Machine-learning estimates, not calculations

Crystal & Method & Remark & Work of interfacial separation [J/m²] \\
\hline
NbO(110)/KBr(100) stack & ML-r²SCAN+rVV10 & this method failed a lab check: work of separation & 0.44 \\
Pm-3m HfRu(100) on P-1 In4Sn3O12(01-1) & ML-r²SCAN+rVV10 & this method failed a lab check: work of separation & 4.31 \\